formula, symmetry, case, functional, remark, result
Li2PdBr6, P-31m, -, ML-r2SCAN+rVV10, -, average electron effective mass 2.65 mₑ
Ca2Nb3, I4/mmm, (101) facet, ML-r²SCAN, -, γ_surf 1.07 J m-2
NaFrCl2, C2/c, -, ML-r2SCAN+rVV10, -, average electron effective mass 0.38 mₑ
Ba13In13Ge2Pt2, R-3, -, ML-r²SCAN, -, shear modulus μ 16.2 GPa
MnCu4Se5, I4/m, (110) facet, ML-r2SCAN+rVV10, -, work function φ 5.42 eV
"AlAs1−xPx (x = 0.5625)/GaAs1−xPx (x = 0.125) heterostructure, (001) orientation, at the in-plane lattice constant of GaAs", -, -, ML-HSE06 with spin–orbit coupling, this method failed a lab check, electron barrier from AlAs0.4375P0.5625 into GaAs0.875P0.125 0.24 eV
I-42d CuGaTe2(110)/P63/mmc Mg3BN3(10-10), -, -, ML-r2SCAN+rVV10 with HSE06 band edges, -, hole barrier from CuGaTe2 into Mg3BN3 0.84 eV
Zn3Li10ICl15, Pna21, -, ML-r²SCAN, -, ΔEf -1.83 eV/atom
W2OS3, Pm, "neutral V_O, O-rich growth conditions", ML-r2SCAN+rVV10, -, E_f 4.58 eV
La2Ni3Zn, Cmmm, -, ML-r²SCAN, -, B0 80 GPa
InSiAs, Imm2, "(100) surface, from the bulk band edges", ML-HSE, -, E_vac − E_VBM 5.11 eV
Ba6SbAs2, P6mm, (10-12) facet, ML-r²SCAN, -, γ_surf 0.39 J m-2
amorphous Si40Y36Ta24 oxynitride with 34% N, -, -, ML-r²SCAN, a learned potential made the glass, energy of formation per atom -2.56 eV/atom
I4/mcm W2B(001)/Fm-3m SnTe(100) interface, -, -, ML-r2SCAN+rVV10, this method failed a lab check, W_sep 2.61 J m-2
amorphous In44Ga23Se33 (at.%), -, -, ML-r2SCAN+rVV10, a learned potential made the glass, material density 5.85 g/cm3
Ga2Mo3O12, Pbcn, "neutral O vacancy, O-rich", ML-r²SCAN, -, E_f 4.83 eV